Surrogate-model predictions

| compound | functional | ideal work of separation (W_sep) [J/m²] |
|---|---|---|
| tetragonal Zr2Si(001)/cubic TiRu(100) stack | ML-r2SCAN+rVV10 | 5.72 |
| Pmmn TaNi3(010) on Pnma Cr3C(010) | ML-r2SCAN+rVV10 | 6.01 |